Estimates from a network trained on simulations for known or invented materials (not simulated directly):

With ML-r2SCAN, we obtain for Mo$_{3}$Pt$_{2}$Au$_{2}$ (Pmmn, #59) a modulus of elasticity in shear of 81 GPa.